ML-r2SCAN+rVV10 with HSE06 band edges gives Pt(111) on top of BaS₃(001) (remark: this method failed a lab check) an electron injection barrier of 1.12 eV. ML-r2SCAN+rVV10 with HSE06 band edges predicts that Tc(0001) on top of Y₂Ti₂O₇(110) (remark: this method failed a lab check) has an electron injection barrier of 0.71 eV. ML-r2SCAN+rVV10 with HSE06 band edges predicts that cubic NbN(100) on top of ScAlN₂(100) [wurtzite (11-20)] (remark: this method failed a lab check) has an electron injection barrier of 1.73 eV. ML-r2SCAN+rVV10 with HSE06 band edges predicts that W₂C(010) on top of Ca₂SiO₄(100) (remark: this method failed a lab check) has an electron injection barrier of 1.63 eV.